# Surrogate-model predictions for materials that may not exist (not first-principles results)

With ML-DD-RSH-CAM, we obtain for zirconium substituting for lanthanum in Ca2 La1 Nb1 O6 (Pc, No. 7) (remark: further charges may be stable) an acceptor ionization energy (0/−) of 5.92 eV.
Calculations on Ag on Cd's site in AgCd2AlTe4 (C2) with ML-r2SCAN+rVV10 with HSE06 band edges (remark: further charges may be stable) yield an acceptor ionization energy (0/−) of 0.14 eV.